{"formula": "Bi2Ga3Mn", "sg": "I4_1/amd", "xc": "ML-r²SCAN+rVV10", "mean interband ε2 from 800 to 2500 nm": 59.6}
{"formula": "HfVAl2", "sg": "I4/mmm", "xc": "ML-r2SCAN", "mean interband ε2 from 800 to 2500 nm": 31.3}
{"formula": "Yb2Ga9Ni3Ag3Ru3", "sg": "I41md", "xc": "ML-r2SCAN", "mean interband ε2 from 800 to 2500 nm": 43.8}
{"formula": "Al3Co2IrZr3", "sg": "P-62m", "xc": "ML-r2SCAN", "mean interband ε2 from 800 to 2500 nm": 28.8}
{"formula": "Sr2Pd4Pr3Si", "sg": "P-4m2", "xc": "ML-r2SCAN", "mean interband ε2 from 800 to 2500 nm": 33.1}
{"formula": "MoTi3", "sg": "P6_3/mmc", "xc": "ML-r2SCAN", "mean interband ε2 from 800 to 2500 nm": 48.5}
{"formula": "Sr9Ga9FePd8Ru3", "sg": "P4/mmm", "xc": "ML-r2SCAN", "mean interband ε2 from 800 to 2500 nm": 32.0}
{"formula": "Ba2PPd6Te", "sg": "C2/m", "xc": "ML-r2SCAN", "mean interband ε2 from 800 to 2500 nm": 19.1}